Machine-learning estimates for materials that may not exist

Calculations on melt-quenched amorphous silicon scandium magnesium oxynitride (Sc/(Si+Sc+Mg) = 0.18, Mg/(Si+Sc+Mg) = 0.06, N/(N+O) = 0.06) with ML-HSE06 (remark: a learned potential made the glass) yield an estimated gap with tail states of 5.02 eV.
Calculations on copper zinc silicon sulfide (space group No. 11) with ML-r²SCAN+rVV10 yield a mean electron mass of 0.31 electron masses.
With ML-HSE06, we obtain for the (100) facet of Cu4FeSn2S7 (space group No. 5) (from the bulk band edges) an ionization potential of 5.89 eV.
With ML-r²SCAN+rVV10 with HSE06 band edges, we obtain for Cr(110) on Si3N4(10−10) (α-silicon nitride structure) an electron barrier of 3.61 eV.
Calculations on HfSi2 on AlGaN2(0001) with ML-r²SCAN with HSE06 band edges (remark: this method failed a lab check) yield an electron barrier of 0.94 eV.
With ML-r²SCAN+rVV10, we obtain for the rutile-structured IrO2(101)/Ni(001) interface (remark: this method failed a lab check) a work of separation of 3.37 J/m².
With ML-r²SCAN+rVV10, we obtain for a Fe3Al2Si4(001)/HfGeTe4(010) junction (remark: this method failed a lab check) a work of separation of 1.32 J/m².
Calculations on Cs2Ta3Br9 (space group No. 12) with ML-HSE06 yield an estimated band gap of 1.65 eV.
With ML-r²SCAN+rVV10, we obtain for the (10-11) surface of InGaO3 (space group R3m) an ionization potential of 6.75 eV.
With ML-r2SCAN, we obtain for a-Fe0.9B0.04Si0.03Co0.03 (remark: a learned potential made the glass) a formation energy of 0.08 eV/atom.
With ML-r²SCAN and PBEsol+U, we obtain for TlMnAs3S6 (space group No. 159) a static permittivity of 13.7.
With ML-r²SCAN with HSE06's shift, we obtain for melt-quenched amorphous Si0.91Zn0.09O1.91 (remark: a learned potential made the glass; this method failed a lab check) an estimated Tauc gap of 6.22 eV.